Surrogate-model predictions

With surrogate r2SCAN, we obtain for the As interstitial [-1] in LiTaO3 (rhombohedral) an activation energy for migration of 0.76 eV.
Calculations on Br on interstitial sites in the -1 charge state in GaP (zinc-blende) with ML-r2SCAN yield a migration barrier of 0.92 eV.
Calculations on Ba(i) [+2] in Al2O3 (θ-phase) with ML-estimated r2SCAN yield a long-range migration barrier of 1.2 eV.
Calculations on Mo migration by the interstitial mechanism in ZrO2 in P21/c (monoclinic, charge +3) with ML-r2SCAN yield a migration barrier of 2.48 eV.
With estimated HSE06, we obtain for barium migration by the interstitial mechanism in SiC in P63mc (4H, charge +2) a diffusion barrier of 2.32 eV.
With ML-r2SCAN, we obtain for P on interstitial sites [-1] in ZnO in P63mc (wurtzite) a migration barrier of 1.16 eV.
With ML-predicted r2SCAN, we obtain for tungsten migration by the interstitial mechanism in HfSiO4 in I41/amd (zircon-type, charge +3) a migration barrier of 1.07 eV.
With ML-r2SCAN, we obtain for interstitial Mo in charge state +6 in bixbyite Sc2O3 a hopping barrier for long-range diffusion of 2.29 eV.
With ML-predicted HSE06, we obtain for interstitial Pt atoms carrying total charge 0 in ZnTe in F-43m (zinc-blende) an activation energy for migration of 0.66 eV.
Calculations on interstitially diffusing Hf [+4] in zinc-blende CdTe with ML-predicted r2SCAN yield a migration barrier of 1.42 eV.
Calculations on iron migration by the interstitial mechanism in HfO2 in Pca21 (polar orthorhombic, charge +3) with surrogate HSE06 yield an energy barrier for diffusion (excluding formation) of 3.02 eV.
With ML-r2SCAN, we obtain for the +3 state of W on interstitial sites in Cu2O in Pn-3m (cuprite) a rate-limiting migration barrier of 1.05 eV.